TaIr/3C-SiC(001) Schottky contact; ML-r2SCAN with HSE06 band edges (remark: this method failed a lab check); n-type barrier height 0.66 eV
Hf6MnFeAs4C4 (space group Cmm2); ML-r2SCAN meta-GGA; shear modulus G 100 GPa
B17Co77Ti6 metallic glass; ML-r2SCAN meta-GGA (remark: a learned potential made the glass; the modulus is about 15% above a fully relaxed glass's); Young's modulus 172 GPa
SrGeO3/SrTiO3 heterostructure, (001) orientation, at the in-plane lattice constant of SrZrO3; an ML model of a dielectric-dependent hybrid + spin-orbit coupling (remark: this method failed a lab check); ΔEc (second layer relative to the first layer) 1.32 eV
Ca2GeSe4 (space group Ama2), (131) surface; ML-r2SCAN+rVV10; surface formation energy 0.55 J m-2
a-Si0.35B0.34Al0.31OxNy (N/(N+O) = 0.36); ML-r2SCAN+rVV10 (remark: a learned potential made the glass); per-atom formation energy -2.17 eV/atom
amorphous Hf49Y43Zr8 oxide; ML-r2SCAN meta-GGA (remark: a learned potential made the glass); static dielectric constant 19.7
AlSb/Ga0.375In0.625P heterostructure, (001) orientation, at the in-plane lattice constant of GaP; ML-HSE06 + spin-orbit coupling (remark: this method failed a lab check); ΔEv (first layer relative to the second layer) 1.14 eV